Surrogate-model predictions

Formula	Functional	Work of separation (WoS) [J/m²]
film of cubic Ir(100) on hexagonal Sr(10-10)	ML-estimated r²SCAN+rVV10	3.26
P6/mmm NbAu2(11-20) on P-6m2 NbN(10-10)	ML-estimated r²SCAN+rVV10	2.56